At the ML model of the study of a defect (r2SCAN, against HSE06's band edges) level, the sodium interstitial (Na_i) in orthorhombic Cu2HgGeS4 [Pmn21] (remark: further charges may be stable) shows a mid-gap defect formation energy in the most favourable chemical-potential limit of 1.46 eV.
According to ML-r2SCAN+rVV10, hafnium aluminum zirconium oxide glass (Al/(Hf+Al+Zr) = 0.31, Zr/(Hf+Al+Zr) = 0.24) (remark: a learned potential made the glass) has a Young's modulus of elasticity of 149 GPa.
At the ML-r2SCAN level, a trigonal LaAlN2(01-11) slab [P3121] shows a valence band maximum below the vacuum level of 3.88 eV.
At the ML-r2SCAN with HSE06's shift level, amorphous Te19Se45Ag36 (remark: a learned potential made the glass; this method failed a lab check) shows an estimated optical band gap (Tauc) of 0.67 eV.
At the ML-r2SCAN+rVV10 level, a film of Ni3N(10-11) on NbP(001) (remark: this method failed a lab check) shows a W_sep of 4.69 J/m^2.
According to ML-r2SCAN+rVV10 with HSE06 band edges, a FeAl6(100) contact on ThSiO4(110) (remark: this method failed a lab check) has an n-type SBH of 1.55 eV.
At the ML-r2SCAN+rVV10 level, Na8VFe2Co4P10 [Pm] shows a ΔEf of -0.51 eV atom⁻¹.
At the ML-r2SCAN level, a monoclinic Mg3W2TeO12(010) slab [P2/c] shows a valence band maximum below the vacuum level of 7.15 eV.